ML estimates for materials that may not exist (not calculations)

Compound  Space group  System  Theory  Remark  Result
amorphous Se63Si25In12  -  -  ML-r²SCAN  a learned potential made the glass  zero-frequency dielectric constant 8.5
monolayer antimonene on Pb(100)  -  -  ML-r2SCAN+rVV10  -  unrelaxed work of separation W_sep 0.38 J m-2
LaSr2O3F  P4/nmm  (100) facet, from the bulk band edges  ML-HSE06  -  E_vac − E_VBM 4.54 eV
P3121 AlPO4(0001) on R-3m RbLuS2(0001)  -  -  ML-r2SCAN+rVV10 with HSE06 band edges  -  VBM of AlPO4 relative to RbLuS2 -4.44 eV